# Values estimated by a neural network for real and hypothetical materials (not first-principles results)

GaIrO3 (space group P63/mmc)
functional: ML-r2SCAN
effective mass of conduction electrons within the a–b plane: 0.39 mₑ

SnZnRb2Cl6 (space group #148)
functional: ML-r2SCAN+rVV10
effective mass of conduction electrons within the a–b plane: 0.49 mₑ

EuBaK2Sb2 (space group #115)
functional: ML-r2SCAN+rVV10
effective mass of conduction electrons within the a–b plane: 0.55 mₑ

Rb3La(OH)6 (space group R-3c)
functional: ML-r2SCAN
effective mass of conduction electrons within the a–b plane: 0.49 mₑ